Properties predicted by machine learning for known or invented materials (not calculations)

* MoFr3F8 in I-42m, No. 121: ML-r2SCAN+U+rVV10 zero-point energy (ZPE) 40 meV per atom
* ordered ScGe3Te4.5S1.5 in P-3, No. 147: ML-r²SCAN zero-point energy (ZPE) 27 meV per atom